K2Ca6Zr3Ti2O17 (C2/c), at 300 K | ML-r2SCAN | isochoric heat capacity per unit volume 2.38 MJ/(m³ K)
Li3 Se4 V1 (P-43m), at a temperature of 300 K | ML-r2SCAN | isochoric heat capacity per unit volume 1.30 MJ/(m³ K)
double perovskite strontium yttrium ruthenate, at a temperature of 300 K | ML-r2SCAN | isochoric heat capacity per unit volume 2.46 MJ/(m³ K)
Au2 O4 Sr1 (I4_1/a), at a temperature of 300 K | ML-r2SCAN | isochoric heat capacity per unit volume 2.33 MJ/(m³ K)
Ba5 Ga6 O14 (P2_1/c), at a temperature of 300 K | ML-r2SCAN | isochoric heat capacity per unit volume 2.05 MJ/(m³ K)
EuBi2O4I (P4/mmm), at 300 K | ML-r2SCAN | isochoric heat capacity per unit volume 1.91 MJ/(m³ K)
Dy1 Mn1 Ni5 O6 S3 (P-1), at a temperature of 300 K | ML-r2SCAN+U | isochoric heat capacity per unit volume 2.67 MJ/(m³ K)
NbSeSCl2 (P-1), at 300 K | ML-r2SCAN+rVV10 | isochoric heat capacity per unit volume 1.64 MJ/(m³ K)